Surrogate-model predictions for materials that may not exist (not first-principles results).

compound  space group  case  theory  result
tetragonal Sc4Co3In16  No. 123  -  ML-DFT-r2SCAN  shear modulus 41 GPa
rhombohedral Ca2Sr7CuTe9  No. 160  (01-12)-oriented surface  ML-DFT-r2SCAN  adsorption energy of H by r2SCAN -0.5 eV